Estimates from a network trained on simulations for real and hypothetical materials:

With ML-r²SCAN, we obtain for the (001) surface of Na3Sc5O8 (P-4m2) a specific surface energy of 0.57 J/m².
Calculations on the (0 0 1) face of FeTi3Ga4 (P4/mmm) with ML-r²SCAN yield a specific surface energy of 1.95 J/m².
Calculations on the (113) surface of SrScZn2 (P4/mmm) with ML-r²SCAN yield a specific surface energy of 0.94 J/m².
Calculations on the (1 1 0) face of Hf3Sb (P4_2/n) with ML-r²SCAN yield a specific surface energy of 1.46 J/m².
With ML-r²SCAN, we obtain for the (0 1 0) face of BeAl2SnN4 (Cm) a specific surface energy of 2.05 J/m².
Calculations on the (1 0 1) face of In2Si2Te (I4_1/amd) with ML-r2SCAN+rVV10 yield a specific surface energy of 0.70 J/m².
With ML-r²SCAN, we obtain for the (1 0 0) face of Ti6C5O (C2/m) a specific surface energy of 1.68 J/m².
With ML-r²SCAN, we obtain for the (02-21) face of Ti2Co3Si2 (R3m) a specific surface energy of 2.39 J/m².
With ML-r2SCAN+rVV10, we obtain for the (1 0 -2) face of Sc2Pd5Bi3 (Pm) a specific surface energy of 1.05 J/m².
With ML-r²SCAN, we obtain for the (0 1 0) face of NdRhSi2 (Cmcm) a specific surface energy of 1.55 J/m².
Calculations on the (111) surface of HfZr2Cd4O9 (C2/m) with ML-r²SCAN yield a specific surface energy of 0.66 J/m².
With ML-LDA, we obtain for the (10-11) surface of CdSi3Sb2 (P63/mmc) a specific surface energy of 0.67 J/m².
Calculations on the (1 1 1) face of Sr4P2O (Cmce) with ML-r2SCAN+rVV10 yield a specific surface energy of 0.79 J/m².
With ML-r2SCAN+rVV10, we obtain for the (0 1 0) face of Be2CrSiMoS8 (Cc) a specific surface energy of 0.84 J/m².
Calculations on the (1 0 2) face of schreibersite (Fe2NiP) with ML-r²SCAN yield a specific surface energy of 1.76 J/m².
With ML-r²SCAN, we obtain for the (10-11) face of Ti4TaNi (P3m1) a specific surface energy of 2.15 J/m².
With ML-r2SCAN+rVV10, we obtain for the (2 0 -1) face of Mn4MgGe2O7 (Cc) a specific surface energy of 0.77 J/m².
Calculations on the (0001) face of LaPd2In (P6_3/mmc) with ML-r²SCAN yield a specific surface energy of 1.09 J/m².
Calculations on the (0 1 0) face of BaSi6SeN8 (Imm2) with ML-r²SCAN yield a specific surface energy of 1.83 J/m².
Calculations on the (1 0 0) face of Zn2(NH2)Cl3 (P2_1) with ML-r²SCAN yield a specific surface energy of 0.19 J/m².
Calculations on the (01-12) surface of Cr2(CO2)3 (R-3c) with ML-r²SCAN yield a specific surface energy of 0.38 J/m².
Calculations on the (110) surface of Al2PN (I-42d) with ML-r²SCAN yield a specific surface energy of 1.48 J/m².
With ML-r²SCAN, we obtain for the (10-17) face of Pt2Co4Si (R-3m) a specific surface energy of 1.72 J/m².
Calculations on the (0 1 2) face of Hg4ZrTi5O16 (P1) with ML-r²SCAN yield a specific surface energy of 0.90 J/m².
Calculations on the (10-17) surface of Ag3Sc3ZrSe8 (R-3m) with ML-r²SCAN yield a specific surface energy of 0.40 J/m².
Calculations on the (0 0 1) face of HoAgTe2 (P-42_1m) with ML-r2SCAN+rVV10 yield a specific surface energy of 0.53 J/m².
With ML-r²SCAN, we obtain for the (1 1 0) face of ThCo2Ni3 (Cmmm) a specific surface energy of 2.05 J/m².
With ML-r²SCAN, we obtain for the (0 1 0) face of LaCrGeO5 (Pbam) a specific surface energy of 1.46 J/m².
Calculations on the (10-1) surface of Ni7P2S2 (P21/c) with ML-r²SCAN yield a specific surface energy of 0.83 J/m².
Calculations on the (11-20) face of LiDyS2 (R-3m) with ML-r²SCAN yield a specific surface energy of 0.66 J/m².
Calculations on the (1 1 0) face of ZnIn2O4 (P2_1/c) with ML-r²SCAN yield a specific surface energy of 1.15 J/m².
Calculations on the (1 1 1) face of (OF2)(PF5)(F2) (P1) with ML-r2SCAN+rVV10 yield a specific surface energy of 0.09 J/m².